A fitted model's guesses for possibly hypothetical materials

[ML-r²SCAN shifted to the HSE06 gap] YBi₂ScO₆ in R3: refractive index perpendicular to the c axis at 589 nm = 2.33
[ML-r²SCAN shifted to the HSE06 gap] CaIn2GeO6 in R3: refractive index perpendicular to the c axis at 589 nm = 2.00
[ML-r²SCAN shifted to the HSE06 gap] LaPdIrO₆ in P3̄1c: refractive index perpendicular to the c axis at 589 nm = 2.68
[ML-r²SCAN+rVV10 shifted to the HSE06 gap] Na2(NH3)2B12H12 in P-3m1: refractive index perpendicular to the c axis at 589 nm = 1.70